At the ML-DFT-r2SCAN level, the (011) surface of AlBeLi₃Si₂O₈ in #18 shows an ionization energy of 6.24 eV.
According to ML-r²SCAN+U, the (001) surface of dicalcium germanate (Ca₂GeO₄) in #139 has an ionization energy of 4.66 eV.
According to ML-DFT-r2SCAN, the (001) surface of lithium nickel dioxide (LiNiO₂) in #59 has an ionization energy of 4.17 eV.
According to ML-DFT-r2SCAN, the (010) surface of Ag2W2O7 in P-1 has an ionization energy of 6.73 eV.